Estimates, from a fitted model

Using Lu₁.₇Yb₀.₃Te₅O₁₃? Its ML-estimated band gap is 4.1 eV.
For In₅Bi₃Te₁₂, the room-temperature ML-estimated fundamental band gap is 0.59 electron volts.
NaCu₂NbSe₄ (ML-estimated band-gap energy: 2.20 eV)
OK so EuAg₀.₉₅Te₀.₃₉Se₀.₆₁F has an ML-estimated fundamental band gap of 1.8 eV.
Ag₃AuO₂ (ML-estimated forbidden gap: 2.4 electronvolts)
The tabulated ML-estimated band gap of CsTi₀.₈₃W₁.₁₇O₆ is 3.29 eV.
Eu0.97Ba0.03S is associated with an ML-estimated E_g of 1.57 eV.
In Rb1.9N0.1H0.48TeCl6 the ML-estimated band gap is 2.42 eV at room temperature.
For AgAl₅S₈, the room-temperature ML-estimated energy gap is 3.25 eV.
Chapter 3 focuses on NaCu(SbS₃)₂, with an ML-estimated E_g of 1.24 electron volts.
The ML-estimated band gap of WZn₃(TeCl₃)₂ is of order 0.24 electron-volts.
Exercise 4. Use the fact that the ML-estimated band gap of stannite Ag₂CdSnS₄ is 1.79 electron volts.
Slide 4: K₂Ba₃(P₂S₇)₂ at a glance
ML-estimated band gap: 3.56 eV
For Nb₀.₆₄₃₂Zr₀.₀₂₆₈S₂, the room-temperature ML-estimated bandgap is 0.83 electronvolts.
In contrast, Nd3F2Te2TaO4 (Pnma) has an ML-estimated bandgap of 1.67 eV.
> what's the room-temperature ML-estimated band-gap energy of Ba₂ZnBP₃?
1.3 eV